Calculated results with some random noise added

Ni migration by the interstitial mechanism in CaF2 in Fm-3m (fluorite-type, charge 0) was studied in approximate HSE06, where its barrier to long-range migration in three dimensions equals 0.86 eV.